Surrogate-model predictions

Q: What does ML-r²SCAN+rVV10 give for β-MoTe₂ (001) deposited on Hf (101̄0)?
A: The work of separation W_sep is 1.71 J/m^2.

Task: estimate the ML-r²SCAN+rVV10 result for CoSn (101̄0) deposited on CdO (100) (remark: this method failed a lab check: work of separation).
Answer: work of separation W_sep 1.42 J/m^2

Task: estimate the ML-r²SCAN+rVV10 result for Pd₁₃Te₃ (100) deposited on V₃Si (100).
Answer: work of separation W_sep 4.47 J/m^2

Q: What does ML-r²SCAN+rVV10 give for Rh₂P (110) deposited on HoTl (100)?
A: The work of separation W_sep is 3.8 J/m^2.

Task: estimate the ML-r²SCAN+rVV10 result for W₅Si₃ (110) deposited on NaF (100) (remark: this method failed a lab check: work of separation).
Answer: work of separation W_sep 0.51 J/m^2

Task: estimate the ML-r²SCAN+rVV10 result for MgO (100) deposited on Ca₄Sb₂O (001).
Answer: work of separation W_sep 0.48 J/m^2

Q: What does ML-r²SCAN+rVV10 give for AgScSe₂ (101̄4) deposited on Sr₂ZnN₂ (001)?
A: The work of separation W_sep is 1.09 J/m^2.

Task: estimate the ML-r²SCAN+rVV10 result for RbTmO₂ (101̄4) deposited on ferroelectric orthorhombic ZrO₂ (110).
Answer: work of separation W_sep 1.65 J/m^2

Task: estimate the ML-r²SCAN+rVV10 result for TaON (111) deposited on BaZnOS (010).
Answer: work of separation W_sep 1.02 J/m^2

Task: estimate the ML-r²SCAN+rVV10 result for Ti₈C₅ (0001) deposited on Ca (111).
Answer: work of separation W_sep 2.57 J/m^2

Task: estimate the ML-r²SCAN+rVV10 result for Sc₅Si₃ (101̄0) deposited on BaCl₂ (100) (remark: this method failed a lab check: work of separation).
Answer: work of separation W_sep 0.91 J/m^2

Task: estimate the ML-r²SCAN+rVV10 result for the B-ended MgB₂ (0001) (aluminium diboride type)/Fe (110) interface (remark: this method has passed no lab check, and failed one on pairs that react).
Answer: work of separation W_sep 5.51 J/m^2

Task: estimate the ML-r²SCAN+rVV10 result for KAuO₂ (001) deposited on Hf₂N₂S (0001).
Answer: work of separation W_sep 0.31 J/m^2

Task: estimate the ML-r²SCAN+rVV10 result for Ti₃SiC₂ (0001) deposited on CoB (001).
Answer: work of separation W_sep 6.1 J/m^2

Task: estimate the ML-r²SCAN+rVV10 result for YB₄ (100) deposited on BaH₂ (001) (remark: this method failed a lab check: work of separation).
Answer: work of separation W_sep 2.5 J/m^2

Task: estimate the ML-r²SCAN+rVV10 result for BaAg₅ (0001) deposited on monoclinic MoO₂ (101̄).
Answer: work of separation W_sep 1.44 J/m^2

Q: What does ML-r²SCAN+rVV10 give for SrNb₄O₆ (001) deposited on CoAl₂O₄ (100) (remark: this method failed a lab check: work of separation)?
A: The work of separation W_sep is 2.48 J/m^2.

Q: What does ML-r²SCAN+rVV10 give for cubic La (100) deposited on Ti₂AlN (0001)?
A: The work of separation W_sep is 2.65 J/m^2.

Task: estimate the ML-r²SCAN+rVV10 result for Pm-3m VIr3(100) on P6/mmm TaB2(0001).
Answer: work of separation W_sep 6.72 J/m^2

Task: estimate the ML-r²SCAN+rVV10 result for PtGe (001) deposited on Ir₃Si₄ (100).
Answer: work of separation W_sep 3.46 J/m^2

Q: What does ML-r²SCAN+rVV10 give for Y₂BiO₂ (001) deposited on Hf₂Te (001)?
A: The work of separation W_sep is 1.59 J/m^2.

Q: What does ML-r²SCAN+rVV10 give for CrB (021) deposited on ZnGa₂O₄ (111) (remark: this method failed a lab check: work of separation)?
A: The work of separation W_sep is 3.1 J/m^2.

Task: estimate the ML-r²SCAN+rVV10 result for Nb₅B₆ (010) deposited on LaSn₃ (110).
Answer: work of separation W_sep 3.07 J/m^2

Q: What does ML-r²SCAN+rVV10 give for R32 Ni3S2(01-12) on Fm-3m Pt(110)?
A: The work of separation W_sep is 4.17 J/m^2.

Task: estimate the ML-r²SCAN+rVV10 result for Ba₂CaWO₆ (110) deposited on ZnIn₂Te₄ (001).
Answer: work of separation W_sep 0.85 J/m^2

Q: What does ML-r²SCAN+rVV10 give for Zr₅Te₆ (101̄0) deposited on PrH₂ (111)?
A: The work of separation W_sep is 1.25 J/m^2.

Q: What does ML-r²SCAN+rVV10 give for the Sr-ended SrHfO₃ (010) (orthorhombic perovskite type)/Cd (0001) interface (remark: this method failed a lab check: a work of adhesion's change between two substrates)?
A: The work of separation W_sep is 0.7 J/m^2.

Task: estimate the ML-r²SCAN+rVV10 result for CuTe (001) deposited on tetragonal YSi₂ (001).
Answer: work of separation W_sep 0.44 J/m^2

Q: What does ML-r²SCAN+rVV10 give for TiTe₂ (0001) deposited on YPd₃ (111)?
A: The work of separation W_sep is 1.48 J/m^2.

Task: estimate the ML-r²SCAN+rVV10 result for ScRh₃ (111) deposited on rhombohedral Ga₂O₃ (0001) (remark: this method failed a lab check: work of separation).
Answer: work of separation W_sep 2.29 J/m^2

Task: estimate the ML-r²SCAN+rVV10 result for I4/mmm Gd2BiO2(101) on P6/mmm YSi2(11-20).
Answer: work of separation W_sep 1.25 J/m^2

Task: estimate the ML-r²SCAN+rVV10 result for Na (110) deposited on Ta₂N (0001).
Answer: work of separation W_sep 1.66 J/m^2